Surrogate-model predictions

Compound & Symmetry & Case & Theory & Result \\
\hline
monoclinic O$_{2}$Zr & - & C–vacancy complex ($\mathrm{C_{O}}$–$\mathrm{Va_{Zr}}$) & estimated DFT-HSE06 & association energy (positive if bound) for $\mathrm{C_{O}}^{••••••}$ + $\mathrm{Va_{Zr}}$′′ -> ($\mathrm{C_{O}}$-$\mathrm{Va_{Zr}}$)$^{••••}$ 6.32 eV \\
m-HfO$_{2}$ & - & Nb–F complex ($\mathrm{Nb_{Hf}}$–$\mathrm{F_{i}}$) & ML-estimated DFT-HSE06 & association energy (positive if bound) for $\mathrm{Nb_{Hf}}^{×}$ + $\mathrm{F_{i}}$′ -> ($\mathrm{Nb_{Hf}}$-$\mathrm{F_{i}}$)′ 0.14 eV \\
alpha-quartz SiO2 & P3221 & Sb on Si's site next to Te on O's site & ML-DFT-HSE06 & association energy (positive if bound) for $\mathrm{Sb_{Si}}^{•}$ + $\mathrm{Te_{O}}^{•}$ -> ($\mathrm{Sb_{Si}}$-$\mathrm{Te_{O}}$)$^{••}$ -0.26 eV \\
CuAu-I ordered InGaAs2 & P-4m2 & Ta on Ga's site next to interstitial Cr, an ordered alloy & estimated DFT-HSE06 & association energy (positive if bound) for neutral defects 0.48 eV \\
corundum (Al$_{2}$O$_{3}$) & - & Ba–Mg complex ($\mathrm{Ba_{Al}}$–$\mathrm{Mg_{Al}}$) & surrogate DFT-HSE06 & association energy (positive if bound) for $\mathrm{Ba_{Al}}^{••}$ + $\mathrm{Mg_{Al}}^{×}$ -> ($\mathrm{Ba_{Al}}$-$\mathrm{Mg_{Al}}$)$^{••}$ 0.94 eV \\
4H-SiC & P63mc & As on Si's site next to interstitial Cl & ML-DFT-HSE06 & association energy (positive if bound) for Fermi level in the middle of the gap -0.48 eV \\
C & #227 & Au–B complex ($\mathrm{Au_{C}}$–$\mathrm{B_{C}}$) & ML-DFT-HSE06 & association energy (positive if bound) for $\mathrm{Au_{C}}^{•}$ + $\mathrm{B_{C}}$′ -> ($\mathrm{Au_{C}}$-$\mathrm{B_{C}}$)$^{×}$ 2.45 eV \\
wurtzite AlN & - & In–vacancy complex ($\mathrm{In_{Al}}$–$\mathrm{Va_{Al}}$) & surrogate DFT-HSE06 & association energy (positive if bound) for neutral defects 0.09 eV \\
cubic InP & #216 & Ga–Ge complex ($\mathrm{Ga_{P}}$–$\mathrm{Ge_{In}}$) & ML-estimated DFT-HSE06 & association energy (positive if bound) for $\mathrm{Ga_{P}}^{×}$ + $\mathrm{Ge_{In}}^{•}$ -> ($\mathrm{Ga_{P}}$-$\mathrm{Ge_{In}}$)$^{•}$ 0.57 eV \\
HfO$_{4}$Zr & #7 & In–Ti complex ($\mathrm{In_{Zr}}$–$\mathrm{Ti_{Hf}}$), ordered alloy & ML-predicted DFT-HSE06 & association energy (positive if bound) for $\mathrm{In_{Zr}}$′ + $\mathrm{Ti_{Hf}}$′′ -> ($\mathrm{In_{Zr}}$-$\mathrm{Ti_{Hf}}$)′′′ -0.22 eV \\
cubic O$_{3}$Y$_{2}$ & - & Be–Ge complex ($\mathrm{Be_{Y}}$–$\mathrm{Ge_{Y}}$) & estimated DFT-HSE06 & association energy (positive if bound) for $\mathrm{Be_{Y}}$′ + $\mathrm{Ge_{Y}}$′′′ -> ($\mathrm{Be_{Y}}$-$\mathrm{Ge_{Y}}$)′′′′ -0.19 eV \\
cassiterite (O$_{2}$Sn) & - & Te–Zr complex ($\mathrm{Te_{O}}$–$\mathrm{Zr_{Sn}}$) & estimated DFT-HSE06 & association energy (positive if bound) for Fermi level at the conduction band minimum 0.17 eV \\
wurtzite GaN & - & Fe–Ti complex ($\mathrm{Fe_{Ga}}$–$\mathrm{Ti_{Ga}}$) & ML-estimated DFT-HSE06 & association energy (positive if bound) for neutral defects 0.82 eV \\
h-BN & P63/mmc & Sc on B's site next to Si on N's site & estimated DFT-HSE06 & association energy (positive if bound) for Fermi level in the middle of the gap 0.82 eV \\
alpha-SnO & P4/nmm & Cu on Sn's site next to interstitial N & ML-estimated DFT-HSE06 & association energy (positive if bound) for $\mathrm{Cu_{Sn}}$′ + $\mathrm{N_{i}}^{•}$ -> ($\mathrm{Cu_{Sn}}$-$\mathrm{N_{i}}$)$^{×}$ 0.92 eV \\
β-N$_{4}$Si$_{3}$ & - & In–K complex ($\mathrm{In_{Si}}$–$\mathrm{K_{i}}$) & ML-estimated DFT-HSE06 & association energy (positive if bound) for neutral defects 5.78 eV \\